{"compound": "Ag₂NiP₂Se₆", "space_group": "#15", "method": "ML-r2SCAN and r2SCAN+rVV10", "electronic contribution to the dielectric constant": 9.4}
{"compound": "K₂SnO₂", "space_group": "#15", "method": "ML-r2SCAN meta-GGA", "electronic contribution to the dielectric constant": 3.63}
{"compound": "V₁₅Fe₆Pb₃O₃₇", "space_group": "#36", "method": "ML-r2SCAN meta-GGA", "electronic contribution to the dielectric constant": 7.47}
{"compound": "NiGaRhO₄", "space_group": "#74", "method": "ML-r2SCAN meta-GGA", "electronic contribution to the dielectric constant": 5.77}
{"compound": "Eu₂W₂MoO₁₂", "space_group": "#19", "method": "ML-HSE06 hybrid DFT", "electronic contribution to the dielectric constant": 3.21}
{"compound": "HgBi₂S₄", "space_group": "#12", "method": "ML-r2SCAN and r2SCAN+rVV10", "electronic contribution to the dielectric constant": 9.9}
{"compound": "Na₂Cd₁₂S₁₅", "space_group": "#1", "method": "ML-r2SCAN meta-GGA", "r2SCAN high-frequency relative permittivity": 5.50}
{"compound": "Zn₄Si₅HgAs₆P₄", "space_group": "#43", "method": "ML-r2SCAN meta-GGA", "r2SCAN high-frequency relative permittivity": 11.0}
{"compound": "C₈H₈Cl₂CoN₂S₂", "space_group": "#15", "method": "ML-r2SCAN+rVV10 and HSE06", "electronic contribution to the dielectric constant": 3.28}
{"compound": "TbZnPO", "space_group": "#166", "method": "ML-HSE06 hybrid DFT", "electronic contribution to the dielectric constant": 7.27}
{"compound": "Pb₂O₃", "space_group": "#42", "method": "ML-r2SCAN meta-GGA", "electronic contribution to the dielectric constant": 6.10}
{"compound": "Ca₆TiO₈", "space_group": "#225", "method": "ML-HSE06 hybrid DFT", "electronic contribution to the dielectric constant": 3.34}
{"compound": "Ag2FeSiSe4", "space_group": "Pc", "method": "ML-r2SCAN and HSE06", "electronic contribution to the dielectric constant": 6.57}
{"compound": "Bi4Te5Se", "space_group": "R-3m", "method": "ML-r2SCAN meta-GGA", "electronic contribution to the dielectric constant": 22.4}
{"compound": "KGaSe2", "space_group": "I-4m2", "method": "ML-r2SCAN meta-GGA", "r2SCAN high-frequency relative permittivity": 5.38}
{"compound": "LaPdPaO₆", "space_group": "#137", "method": "ML-r2SCAN meta-GGA", "electronic contribution to the dielectric constant": 6.63}
{"compound": "Sr₄B₄SeS₉", "space_group": "#146", "method": "ML-HSE06 hybrid DFT", "electronic contribution to the dielectric constant": 4.16}
{"compound": "NbAl₆Cu₃Se₃S₈", "space_group": "#2", "method": "ML-r2SCAN meta-GGA", "electronic contribution to the dielectric constant": 6.57}
{"compound": "SnAs₆Se₁₂", "space_group": "#156", "method": "ML-HSE06 hybrid DFT", "electronic contribution to the dielectric constant": 16.2}
{"compound": "LuMg2SbO6", "space_group": "R-3", "method": "ML-r2SCAN meta-GGA", "electronic contribution to the dielectric constant": 3.49}
{"compound": "Ba4Mo9W3O40", "space_group": "I-42m", "method": "ML-HSE06, on the structure from r2SCAN+U", "electronic contribution to the dielectric constant": 3.21}
{"compound": "manganolangbeinite (K₂Mn₂(SO₄)₃)", "method": "ML-PBEsol+U", "electronic contribution to the dielectric constant": 2.67}
{"compound": "Tl2Te2O", "space_group": "Imm2", "method": "ML-r2SCAN and r2SCAN+rVV10", "electronic contribution to the dielectric constant": 12.2}
{"compound": "CaNdAlO₄", "space_group": "#107", "method": "ML-HSE06 hybrid DFT", "electronic contribution to the dielectric constant": 3.77}
{"compound": "TiTaO4", "space_group": "Cmm2", "method": "ML-HSE06, on the structure from r2SCANh", "electronic contribution to the relative permittivity at the HSE06 level": 5.16}
{"compound": "Ba₄TiW₃O₁₂", "space_group": "#8", "method": "ML-r2SCAN meta-GGA", "r2SCAN high-frequency relative permittivity": 8.1}
{"compound": "Y3AlTe6", "space_group": "I41/amd", "method": "ML-r2SCAN meta-GGA", "electronic contribution to the dielectric constant": 8.2}
{"compound": "La2O3", "space_group": "C2/m", "method": "ML-HSE06 hybrid DFT", "electronic contribution to the dielectric constant": 4.12}
{"compound": "CaBO₂F", "space_group": "#61", "method": "ML-r2SCAN meta-GGA", "r2SCAN high-frequency relative permittivity": 2.52}
{"compound": "Li₄Cu₂InSn₂TiS₁₀", "space_group": "#17", "method": "ML-r2SCAN meta-GGA", "r2SCAN high-frequency relative permittivity": 6.51}
{"compound": "SrTcS₃", "space_group": "#62", "method": "ML-HSE06 hybrid DFT", "electronic contribution to the dielectric constant": 9.2}
{"compound": "HoTl3Ge3Se9S2", "space_group": "P-1", "method": "ML-r2SCAN meta-GGA", "r2SCAN high-frequency relative permittivity": 7.23}